Machine-learning estimates, not calculations

We ran ML-predicted HSE06 on Br on O's site next to interstitial Cu in bixbyite In2O3 (remark: shallow levels aren't counted) and found that its location of ε(+3/+2) above the valence band edge is 1.02 eV.
When Au on Si's site next to interstitial N in diamond cubic Si (Fd-3m) is calculated with surrogate HSE06 (remark: shallow levels aren't counted), the thermodynamic charge transition level (0/-1) from the valence band is 0.73 eV.
When a vacancy of Mg next to a vacancy of Mg in rock-salt MgO is calculated with estimated HSE06, the binding energy (positive if they attract) (between neutral defects) is 1.71 eV.
We ran ML-estimated HSE06 on substitutional W on the Zr site next to P occupying one Zr site in monoclinic ZrO2 (P21/c) and found that its binding energy associated with P_Zr(+1) + W_Zr(+1) → P_Zr–W_Zr(+2) is 0.32 eV.
We ran ML-HSE06 on interstitial O in the first coordination shell of Cl at an interstitial site in zinc-blende CdTe and found that its complex binding energy, Cl_i(+1) + O_i(0) → Cl_i–O_i(+1) is 0.39 eV.
When the C_N-Fe_Si complex in β-Si3N4 (P63/m) is calculated with ML-predicted HSE06, the binding energy (positive if they attract) (C_N(0) + Fe_Si(0) → C_N–Fe_Si(0)) is 1.22 eV.
We ran ML-predicted HSE06 on the nearest-neighbour configuration of substitutional C on the O site and Ca substituting for Y in cubic Y2O3 (remark: shallow levels aren't counted) and found that its transition level above valence band (0/-1) is 3.61 eV.
When the nearest-neighbour configuration of one H atom in an interstitial position and Ti at a site normally held by Al in w-AlN is calculated with ML-predicted HSE06, the binding energy (positive if they attract) (Ti_Al(0) + H_i(-1) → Ti_Al–H_i(-1)) is 0.64 eV.